These calculated values have been blurred a little, so none is exact

1. monoclinic hafnium dioxide [P2_1/c, #14], pair made of a substitutional Y impurity at the Hf site and a substitutional Y impurity at the Hf site: approximate HSE06 pair binding energy for neutral defects (positive = bound) 0.19 eV
2. 4H-SiC [P63mc], S on C's site next to interstitial C: approximate HSE06 (remark: S_C–C_i(0) has rearranged away from the named sites) pair binding energy for neutral defects (positive = bound) 2.86 eV